| compound | symmetry | case | method | remark | result |
|---|---|---|---|---|---|
| Ba2Au5Ge3(120) | Ibam | - | ML-r2SCAN meta-GGA | - | work function 3.53 eV |
| melt-quenched amorphous Ge–As–Te–S (32 at.% Ge, 16 at.% As, 9 at.% Te and 43 at.% S) | - | - | ML-r²SCAN+D3 | a learned potential made the glass | ΔEf -0.12 eV/atom |
| Ca2CuN2 | I4/mmm | (001) surface | ML-r2SCAN meta-GGA | - | surface energy per unit area 0.93 J m-2 |
| ScAs3Pd22Pt3 | Cm | - | ML-r2SCAN meta-GGA | - | intraband plasma energy at the r2SCAN level 2.81 eV |